* AgSrP (space group No. 194), (112̄2) slab: ML-RPBE RPBE adsorption energy of OOH 2.45 eV
* Ni2Se (space group Cmcm), (110) surface: ML-r2SCAN+rVV10 work function Φ 4.78 eV